ML estimates (not first-principles results):

- rhombohedral ordered Hf0.5Zr0.5PdAuGa (No. 160): ML-r2SCAN meta-GGA Fermi-level density of states 0.400 per eV per atom